At the ML model of a learned potential level, amorphous As84Sc16 oxide shows a density of 3.54 g/cm³.

At the ML-r2SCAN+rVV10 with HSE06 band edges level, Co(0001)/orthorhombic perovskite-type LaGaO3(010) shows an electron barrier of 2.69 eV.

At the ML-r2SCAN+rVV10 level, monoclinic As2S3(010)/orthorhombic Cr3C2(001) (remark: this method failed a lab check) shows a work of separation of 2.59 J/m².

At the ML-r2SCAN+rVV10 with HSE06 band edges level, Fm-3m PbTe(110) on Fm-3m RbH(100) shows a valence offset (film less substrate) of 1.11 eV.